These calculated values have been blurred a little, so none is exact

{"compound": "monoclinic HfO2", "space_group": "P21/c", "system": "vacancy of O next to a vacancy of O", "method": "approximate HSE06 hybrid DFT", "E_bind for Va_O (q = -2) + Va_O (q = -1) ⇌ (Va_O-Va_O) (q = -3) (> 0 is attractive) [eV]": 0.31}